Estimates, from a fitted model

# ML-estimated volume per atom [Å³]; ML-estimated formation enthalpy [eV/atom]
Ba2LuAsO6, 13.94 -3.00
PrIn3Cr, 23.1 -0.34
Ni0.481In0.05Fe2.464O4, 10.26 -1.66
NaCuS2O8, 12.11 -1.54
H9AsTeC3OF4, 11.44 -0.78
Si2Bi3H3S7, 21.1 -0.42
Rb3IrO4, 19.80 -1.41
Rb0.2Cs0.8ICl2 (R-3m), 35.4 -1.33
GdErS3, 22.4 -2.32
RbSnAgO3, 17.70 -1.44
KBa4Sm3O, 47.1 -0.66
Cs6Mo2HO7F3, 22.0 -2.28
Ca3Zn3Te1.85S0.15O12, 12.63 -2.20
La2.9Bi0.1Si2Cl3O7, 16.16 -3.38
Nb6Tl2CdCl18, 23.6 -1.45
Pr3Mn11P4, 15.75 -0.69